Predictions of a model fitted to DFT:

## FeSc2Zn (space group #123)
ML-DFT-r2SCAN results
width of the magnon spectrum: 430 meV

## HgLa2O6Sn (space group #148), (10-11) surface, from the bulk band edges
ML-DFT-r2SCAN results
electron affinity χ: 3.06 eV

## CoSiAu (space group Pnma)
ML-DFT-r2SCAN results
elastic modulus: 161 GPa

## Al3Cr2N2 (space group #15)
ML-DFT-r2SCAN results
degree of spin polarisation at the Fermi energy: 1 %

## AgNbO6W (space group #146)
ML-DFT-r2SCAN results
effective e_33 along the optimum direction: 4.95 C m⁻²

## Au5Fe3Nb5Zn2 (space group #166)
ML-DFT-r2SCAN results
magnetization M: 0.000 μB/atom

## Na2O4Zn3 (space group #15)
ML-DFT-r2SCAN results
longitudinal speed of sound: 5.38 km s⁻¹

## Fe2NiSe6Si (space group #62)
ML-r2SCAN+U results
E(lowest non-FM order) − E(FM): -145 meV per magnetic atom

## NpSi3Sn (space group #14)
ML-DFT-r2SCAN results
mean LO phonon frequency ω_LO: 24.9 meV

## Mg9Sc2Sr (space group #166)
ML-DFT-r2SCAN results
ρλ: 16.7 ×10⁻¹⁶ Ω m²

## ScRh2 (space group Fd-3m)
ML-DFT-r2SCAN results
DOS at E_F: 0.555 per eV per atom

## LaSn2Zn (space group #11)
ML-DFT-r2SCAN results
interband ε_2 at 1 eV: 29.9